* Li2ZnGeTe4 (space group I-4), temperature: 300: ML-r2SCAN+rVV10 isotropic average of the lattice thermal conductivity tensor at 300 K without isotopic disorder (phonon Boltzmann equation, r2SCAN meta-GGA) 4.0 W/(m K)